These calculated values have been blurred a little, so none is exact

Within approximate HSE06 hybrid DFT, the complex formed by Ca substituting for Hf and Sc substituting for Hf (Ca$_{\mathrm{Hf}}$–Sc$_{\mathrm{Hf}}$) in monoclinic HfO$_{2}$ in P2$_{1}$/c, No. 14 (remark: the host may rearrange around Ca_Hf–Sc_Hf(-1)) is found to have a transition level below conduction band (-1/-3) of 4.53 eV.